Estimates for ideal, clean interfaces

orthorhombic PtSi(011)/cubic K<sub>2</sub>S(110) | ML-predicted r2SCAN+rVV10 (remark: this method failed a lab check: work of separation) | interfacial work of separation: 1 J/m^2
cubic SrSe(100)/tetragonal LaCuOS(001) | ML-predicted r2SCAN+rVV10 | interfacial work of separation: 0.9 J/m^2
P63/mmc MoTe2(0001) on P-3m1 Pd3P2S8(0001) | ML-predicted r2SCAN+rVV10 | interfacial work of separation: 0.2 J/m^2
interface between Al<sub>3</sub>Sc(111) and fluorite-structured PbF<sub>2</sub>(110) | ML-predicted r2SCAN+rVV10 (remark: this method failed a lab check: a work of adhesion's change between two substrates) | interfacial work of separation: 0.9 J/m^2
Ru(0001) on TaSi2(10−11) (C40 structure) | ML-predicted r2SCAN+rVV10 (remark: this method has passed no lab check, and failed one on pairs that react) | interfacial work of separation: 4.5 J/m^2
cubic YSe(100)/cubic NaCl(100) | ML-predicted r2SCAN+rVV10 (remark: this method failed a lab check: work of separation) | interfacial work of separation: 0.6 J/m^2
Pnma LaYO3(110) on 4H SiC(0001)A | ML-predicted r2SCAN+rVV10 | interfacial work of separation: 2.9 J/m^2
interface between AgMg(110) and MoN-terminated δ-MoN-structured MoN(11−20) | ML-predicted r2SCAN+rVV10 (remark: this method has passed no lab check, and failed one on pairs that react) | interfacial work of separation: 2.3 J/m^2
cubic TiTc(100)/monoclinic Sc<sub>2</sub>Si<sub>2</sub>O<sub>7</sub>(010) | ML-predicted r2SCAN+rVV10 (remark: this method failed a lab check: work of separation) | interfacial work of separation: 1.7 J/m^2
tetragonal Ta<sub>3</sub>B<sub>2</sub>(100)/tetragonal Zr<sub>2</sub>Ni(101) | ML-predicted r2SCAN+rVV10 | interfacial work of separation: 4.6 J/m^2
interface between TiAl(101) and TiAl-terminated antiperovskite-structured Ti<sub>3</sub>AlN(111) | ML-predicted r2SCAN+rVV10 (remark: this method has passed no lab check, and failed one on pairs that react) | interfacial work of separation: 4 J/m^2
monoclinic LaNbO<sub>4</sub>(22-1)/tetragonal BaS<sub>3</sub>(100) | ML-predicted r2SCAN+rVV10 | interfacial work of separation: 0.8 J/m^2